Machine-learning estimates, not calculations

β-Si₃N₄ [P6₃/m], carbon–scandium complex (C_N–Sc_Si) / surrogate HSE06 (remark: shallow levels aren't counted) / transition level above valence band (+1/0) 0.44 eV
antiferrodistortive TiSrO₃, yttrium–yttrium complex (Y_Ti–Y_Ti) / ML-HSE06 (remark: shallow levels aren't counted) / transition level above valence band (-1/-2) 0.51 eV
h-BN, gallium–hydrogen complex (Ga_B–Hᵢ) / ML-predicted HSE06 (remark: shallow levels aren't counted) / transition level above valence band (+1/-1) 2.96 eV
ZrHfO₄ [Pc], strontium–fluorine complex (Sr_Hf–Fᵢ), an ordered alloy / ML-predicted HSE06 (remark: shallow levels aren't counted) / transition level above valence band (0/-1) 0.95 eV
beta-Ga2O3 [C2/m], interstitial Be next to interstitial Ga / ML-estimated HSE06 (remark: shallow levels aren't counted) / transition level above valence band (+5/+3) 2.87 eV
bixbyite In₂O₃, silver–oxygen complex (Ag_In–Oᵢ) / estimated HSE06 (remark: shallow levels aren't counted) / transition level above valence band (-1/-2) 2.11 eV
rutile GeO2 [P42/mnm], S on O's site next to Si on Ge's site / ML-estimated HSE06 (remark: shallow levels aren't counted) / transition level above valence band (+2/0) 0.95 eV
zinc-blende ZnTe, strontium–titanium complex (Sr_Zn–Ti_Zn) / surrogate HSE06 (remark: shallow levels aren't counted) / transition level above valence band (+1/0) 0.82 eV
monoclinic HfO2 [P21/c], P on O's site next to Sc on Hf's site / ML-predicted HSE06 (remark: shallow levels aren't counted) / transition level above valence band (+6/+4) 1.37 eV
diamond-cubic Ge [Fd-3m], Pt on Ge's site next to interstitial Cr / ML-HSE06 (remark: shallow levels aren't counted) / transition level above valence band (0/-1) 0.73 eV
2H-MoS2 [P63/mmc], Sn on Mo's site next to W on Mo's site / ML-estimated HSE06 (remark: shallow levels aren't counted) / transition level above valence band (-1/-2) 0.7 eV
zincite (ZnO), titanium–hydrogen complex (Ti_Zn–Hᵢ) / surrogate HSE06 (remark: shallow levels aren't counted) / transition level above valence band (+2/+1) 2.29 eV
C [Fd-3m], oxygen–chlorine complex (O_C–Clᵢ) / surrogate HSE06 (remark: shallow levels aren't counted) / transition level above valence band (+1/0) 2.18 eV
hexagonal La₂O₃, calcium–vacancy complex (Ca_La–V_O) / estimated HSE06 (remark: shallow levels aren't counted) / transition level above valence band (0/-1) 4.4 eV
wurtzite GaN [P6₃mc], carbon–gallium complex (C_Ga–Gaᵢ) / surrogate HSE06 (remark: shallow levels aren't counted) / transition level above valence band (+4/+2) 0.95 eV
rhombohedral LaAlO3 [R-3c], Cu on La's site next to Zn on La's site / surrogate HSE06 (remark: shallow levels aren't counted) / transition level above valence band (+2/+1) 0.08 eV
Si-I, gold–gold complex (Au_Si–Au_Si) / ML-predicted HSE06 (remark: shallow levels aren't counted) / transition level above valence band (+1/0) 0.07 eV
wurtzite AlN, phosphorus–silicon complex (P_Al–Si_Al) / estimated HSE06 (remark: shallow levels aren't counted) / transition level above valence band (+1/-1) 4.46 eV
tetragonal rutile SnO₂, bromine–yttrium complex (Br_O–Y_Sn) / ML-estimated HSE06 (remark: shallow levels aren't counted) / transition level above valence band (+2/+1) 0.68 eV
cubic Y₂O₃ [Ia-3], carbon–nickel complex (C_Y–Niᵢ) / surrogate HSE06 (remark: shallow levels aren't counted) / transition level above valence band (-3/-4) 5.29 eV
4H-SiC, germanium–iron complex (Ge_C–Feᵢ) / ML-HSE06 (remark: shallow levels aren't counted) / transition level above valence band (+1/0) 2.15 eV
α-SnO [P4/nmm], molybdenum–cobalt complex (Mo_Sn–Coᵢ) / ML-predicted HSE06 (remark: shallow levels aren't counted) / transition level above valence band (+2/+1) 0.29 eV
α-Al₂O₃, carbon–chlorine complex (C_O–Clᵢ) / ML-predicted HSE06 (remark: shallow levels aren't counted) / transition level above valence band (-1/-3) 5.82 eV
Si2N2O [Cmc21], Fe on Si's site next to N on O's site / ML-predicted HSE06 (remark: shallow levels aren't counted) / transition level above valence band (-1/-2) 3.69 eV